Neural-network predictions for materials that may not exist (not simulated directly)

[ML-r2SCAN] Cs₃Sc₈Hf₄O₈N₈ in No. 166: formation enthalpy = -2.63 eV/atom
[ML-r2SCAN] In₂Sn₅ in No. 12: formation enthalpy = 0.12 eV/atom
[ML-r2SCAN] CaCuMnS₃ in No. 11: formation enthalpy = -1.22 eV/atom
[ML-r²SCAN+rVV10] Nb₃Ga₃Ge₂Au in No. 43: formation enthalpy = -0.31 eV/atom
[ML-HSE06] BaSrAl₂Ge₂N₆ in No. 4: formation enthalpy = -0.88 eV/atom
[ML-r²SCAN+rVV10] CsIn2Sb2 in Immm: formation enthalpy = -0.34 eV/atom
[ML-r²SCAN+D4] AgGa4SSb3 in P-43m: formation enthalpy = -0.12 eV/atom
[ML-r2SCAN] Y₃Be₁₀CoSi₂Os₂ in No. 47: formation enthalpy = -0.37 eV/atom